Output of a DFT surrogate for possibly hypothetical materials (not simulated directly).

Calculations on BaLa2Ge3Mo2Pt2 (space group P4/mmm) with ML-DFT-r2SCAN yield a solar absorptance of an opaque sample of 50.5 %.

With ML-DFT-r2SCAN, we obtain for V5Ti4Ru (space group P4/mmm) a solar absorptance of an opaque sample of 41.2 %.

With ML-DFT-r2SCAN, we obtain for Ir4Zn27Nb2Sr3 (space group P-3m1) a solar absorptance of an opaque sample of 35.7 %.

Calculations on Ca2Pd3Ga5 (space group Ibam) with ML-DFT-r2SCAN yield a solar absorptance of an opaque sample of 33.7 %.

With ML-DFT-r2SCAN, we obtain for Au2Ni10Cu9Zn3 (space group C2) a solar absorptance of an opaque sample of 33.5 %.

With ML-DFT-r2SCAN, we obtain for RuCoAs (space group P4/nmm) a solar absorptance of an opaque sample of 44.7 %.

Calculations on CaLa8Y8Ge4Pt2 (space group R-3m) with ML-DFT-r2SCAN yield a solar absorptance of an opaque sample of 44.8 %.

Calculations on Au3ZrY2La3 (space group P-1) with ML-r²SCAN+rVV10 yield a solar absorptance of an opaque sample of 39.1 %.